Within ML-r²SCAN+rVV10, bilayer GeH (remark: this method failed a lab check) is found to have a reversible work of separation per unit interface area of 0.219 J/m^2.
Within ML-r²SCAN+rVV10, bilayer MoPTe<sub>3</sub> (remark: this method failed a lab check) is found to have a reversible work of separation per unit interface area of 0.323 J/m^2.
bilayer Ni3S4 was studied in ML-r²SCAN+rVV10 (remark: this method failed a lab check), where its reversible work of separation per unit interface area equals 0.483 J/m^2.
Within ML-r²SCAN+rVV10, two-layer CdAl<sub>2</sub>S<sub>4</sub> (bulk space group 186) (remark: this method failed a lab check) is found to have a reversible work of separation per unit interface area of 0.307 J/m^2.
Within ML-r²SCAN+rVV10, bilayer InSeBr (remark: this method failed a lab check) is found to have a reversible work of separation per unit interface area of 0.204 J/m^2.
bilayer ScPS<sub>3</sub> was studied in ML-r²SCAN+rVV10 (remark: this method failed a lab check), where its reversible work of separation per unit interface area equals 0.244 J/m^2.
Within ML-r²SCAN+rVV10, bilayer Nb4Ni2PdSe12 (remark: this method failed a lab check) is found to have a reversible work of separation per unit interface area of 0.347 J/m^2.
bilayer AsSe<sub>2</sub> was studied in ML-r²SCAN+rVV10 (remark: this method failed a lab check), where its reversible work of separation per unit interface area equals 0.303 J/m^2.